formula, symmetry, case, functional, result
vanadium iron silicide (VFeSi4), No. 3, (001) slab, ML-RPBE, N adsorption energy (RPBE) -0.73 eV
MgAgSn, I4/mmm, (001) surface, ML-RPBE, CO adsorption energy (RPBE) -0.13 eV
CaGeP2, I-42d, (102) surface, an ML model of the study of adsorption in HSE06 (starting from r²SCAN's structures), adsorption energy E_ads of CO calculated with the HSE06 hybrid functional -0.50 eV
Cr4Al intermetallic, No. 139, (301) slab, an ML model of the study of adsorption in HSE06 (starting from r²SCAN's structures), hybrid-DFT (HSE06) adsorption energy for *H -1.01 eV
niobium rhodium silicide (NbRhSi), No. 62, (210) slab, ML-DFT-r2SCAN, *H2O adsorption energy ΔE from r2SCAN -1.01 eV
trichromium silicide, No. 223, (100) slab, ML-DFT-r2SCAN, r²SCAN ΔE_ads(N) -1.73 eV
Ba3MnN4, Pbca, (100) surface, ML-RPBE, CO adsorption energy (RPBE) -1.04 eV
Ni2AuSn intermetallic, No. 59, (111) slab, an ML model of the study of adsorption in HSE06+D4 (starting from r²SCAN+rVV10's structures), ΔE_ads of O (HSE06-D4) 0.97 eV
scandium tantalum germanide (ScTaGe2), No. 166, (11-23) slab, an ML model of the study of adsorption in HSE06+D4 (starting from r²SCAN's structures), ΔE_ads of H (HSE06-D4) -0.29 eV
ErN2As2, No. 146, (0001) slab, ML-DFT-r2SCAN, *COOH adsorption energy ΔE from r2SCAN -0.98 eV
nickel chromium boride (NiCr2B6), No. 71, (121) slab, ML-DFT-r2SCAN, r²SCAN ΔE_ads(Cl) -1.20 eV
RhGe7Te16, No. 5, (210) slab, ML-RPBE, C adsorption energy (RPBE) 3.78 eV
Sr4Zn2Ag7Au intermetallic, No. 11, (113) slab, ML-RPBE, O adsorption energy (RPBE) -0.81 eV
PdAu3 intermetallic, No. 139, (112) slab, an ML model of the study of adsorption in HSE06+D4 (starting from r²SCAN's structures), ΔE_ads of H (HSE06-D4) -0.31 eV
Sc6ZrIn5, Immm, (001) surface, an ML model of the study of adsorption in HSE06+D4 (starting from r²SCAN's structures), ΔE_ads of H (HSE06-D4) -1.15 eV
Pt2GaAl, P4/mmm, (111) surface, ML-RPBE, CO adsorption energy (RPBE) -0.59 eV
Pd6Al3Mg intermetallic, No. 11, (31-1) slab, ML-DFT-r2SCAN, *CO adsorption energy ΔE from r2SCAN -1.23 eV
scandium holmium boride (Sc2Ho5B4), No. 69, (133) slab, ML-RPBE, O adsorption energy (RPBE) -3.44 eV
ZrTi2Ga intermetallic, No. 123, (110) slab, ML-RPBE, N adsorption energy (RPBE) -2.91 eV
calcium lanthanum rhodium oxide (CaLa3Rh4O14), No. 166, (01-12) slab, ML-RPBE, OH adsorption energy (RPBE) 0.45 eV
Ca4La12Ni16Sn29Sb3, Cmm2, (001) surface, "ML-BEEF-vdW, on RPBE's structures", CO adsorption energy (BEEF-vdW) -0.80 eV
Cu2ZrS3, C2/m, (11-2) surface, an ML model of the study of adsorption in HSE06 (starting from r²SCAN's structures), hybrid-DFT (HSE06) adsorption energy for *H 0.80 eV
titanium fluoride (Ti5F8), No. 12, (20-1) slab, ML-RPBE, N adsorption energy (RPBE) -0.83 eV
Zr3Al7 intermetallic, No. 12, (001) slab, ML-RPBE, O adsorption energy (RPBE) -1.25 eV
vanadium telluride (V3Te4), No. 217, (100) slab, ML-RPBE, O adsorption energy (RPBE) -0.07 eV
Rh2Zn11 intermetallic, No. 51, (001) slab, ML-RPBE, H adsorption energy (RPBE) -0.08 eV
MgCdS2, P-4m2, (112) surface, an ML model of the study of adsorption in HSE06 (starting from r²SCAN+rVV10's structures), adsorption energy E_ads of CO calculated with the HSE06 hybrid functional -0.41 eV
iron platinum carbide (Fe3PtC), No. 221, (100) slab, ML-RPBE, N adsorption energy (RPBE) -0.17 eV
Ir7As, Fm-3m, (210) surface, an ML model of the study of adsorption in HSE06 (starting from r²SCAN's structures), adsorption energy E_ads of OH calculated with the HSE06 hybrid functional 0.17 eV
Zr2NbGe3, Amm2, (001) surface, ML-RPBE, N adsorption energy (RPBE) -0.37 eV
perovskite yttrium scandate, -, (100) slab, ML-RPBE, OH adsorption energy (RPBE) 0.76 eV
calcium indium antimonide (Ca3InSb3), No. 62, (100) slab, an ML model of the study of adsorption in HSE06+D4 (starting from r²SCAN+rVV10's structures), ΔE_ads of S (HSE06-D4) -1.06 eV